The (1 0 3) surface plane of zinc iridium fluoride ZnIrF$_{6}$ (F222) (from the bulk band edges) was studied in ML-DFT-r2SCAN, where its ionization potential equals 7.84 eV.
Within ML-HSE06 + SOC, the In$_{x}$Ga$_{1-x}$As (x = 0.4375)/In$_{0.375}$Al$_{0.625}$As$_{0.125}$Sb$_{0.875}$ heterojunction (substrate: InAs(001)) (remark: this method failed a lab check) is found to have an electron barrier from the first layer into the second of 1.26 eV.
Rh$_{4}$AsTe$_{3}$ (Pmm2) was studied in ML-DFT-PBEsol, where its bulk modulus equals 142 GPa.
Within ML-r2SCAN+U, Co$_{2}$CaSi$_{4}$O$_{12}$ (C2) is found to have an energy of formation of -2.62 eV per atom.
a KBiS$_{2}$(10-14)/cubic C(110) stack, lattice match 2 was studied in ML-r2SCAN+rVV10 with HSE06 band edges, where its valence offset (film less substrate) equals 0.14 eV.
Pm-3m LaSn3(111) on I-42d AgGaS2(103) was studied in ML-r2SCAN+rVV10 with HSE06 band edges (remark: this method failed a lab check), where its electron barrier equals 0.85 eV.
amorphous Ta89Mg11 was studied in ML-DFT-r2SCAN (remark: a learned potential made the glass), where its density equals 14.55 g/cm³.
PbZrO3/BaHf0.5Sn0.5O3 on KNbO3(001) was studied in an ML model of a dielectric-dependent hybrid + SOC (remark: this method failed a lab check), where its hole barrier from the first layer into the second equals 1.26 eV.